Estimated by a model fitted to DFT

| crystal | theory | remark | work of separation [J/m²] |
|---|---|---|---|
| Fd-3m LaRu2(100) on Fm-3m CsF(100) | ML-estimated r2SCAN+rVV10 | this method failed a lab check: work of separation | 0.73 |
| PdGa(111) grown on Ti(0001) | ML-estimated r2SCAN+rVV10 | - | 4 |
| R-3m PtCoO2(0001) on Fmmm Rb2P3(111) | ML-estimated r2SCAN+rVV10 | this method failed a lab check: work of separation | 2.78 |
| MoB2(10-14) grown on TiSe2(0001) | ML-estimated r2SCAN+rVV10 | - | 0.85 |
| Fm-3m InTe(100) on Pa-3 ZnSe2(110) | ML-estimated r2SCAN+rVV10 | this method failed a lab check: work of separation | 0.61 |
| ZrRu(100) grown on Rb2PtS2(001) | ML-estimated r2SCAN+rVV10 | this method failed a lab check: work of separation | 0.67 |
| Cu3Sn(001) grown on BaPdS2(110) | ML-estimated r2SCAN+rVV10 | this method failed a lab check: work of separation | 0.86 |
| Fe3C(110) grown on CoSn2(110) | ML-estimated r2SCAN+rVV10 | - | 2.85 |
| TiRu(111) grown on ScB12(100) | ML-estimated r2SCAN+rVV10 | - | 4.75 |
| Sn(100) deposited on B-terminated YB2(0001) | ML-estimated r2SCAN+rVV10 | this method has passed no lab check, and failed one on pairs that react | 2.47 |
| P21/m TaSe3(001) on P4/mmm TiAl(101) | ML-estimated r2SCAN+rVV10 | - | 1.8 |
| DyH2(110) grown on monoclinic HfZrO4(10-2) [ferroelectric hafnia (210)] | ML-estimated r2SCAN+rVV10 | this method failed a lab check: work of separation | 1.71 |
| FeNi(100) grown on MoB2(10-14) | ML-estimated r2SCAN+rVV10 | - | 4.02 |
| hexagonal NbN(10-10) grown on BaZrO3(100) | ML-estimated r2SCAN+rVV10 | this method failed a lab check: work of separation | 1.78 |
| SnTe(110) grown on Na3As(0001) | ML-estimated r2SCAN+rVV10 | - | 0.68 |
| Pnma Cr3C(011) on F-43m ZnS(100) | ML-estimated r2SCAN+rVV10 | this method failed a lab check: work of separation | 2.33 |
| NaBr(100) grown on KNbO3(100) | ML-estimated r2SCAN+rVV10 | - | 0.32 |
| Au(111) grown on ThGe(100) | ML-estimated r2SCAN+rVV10 | - | 2.28 |
| Ru2B3(10-10) grown on Hf2S(0001) | ML-estimated r2SCAN+rVV10 | - | 5.45 |
| As(0001) grown on hexagonal GaN(0001)B | ML-estimated r2SCAN+rVV10 | this method failed a lab check: work of separation | 0.84 |
| TaNi2(112) grown on TbAs(100) | ML-estimated r2SCAN+rVV10 | - | 2.56 |
| P63/mmc Zr(10-11) on R-3 CaMgC2O6(21-34) | ML-estimated r2SCAN+rVV10 | this method failed a lab check: work of separation | 1.23 |
| ScB2(11-20) grown on Ti5Al2C3(0001) | ML-estimated r2SCAN+rVV10 | - | 4.23 |
| Au(111) deposited on Ti5Si3(10−10) | ML-estimated r2SCAN+rVV10 | this method has passed no lab check, and failed one on pairs that react | 2.97 |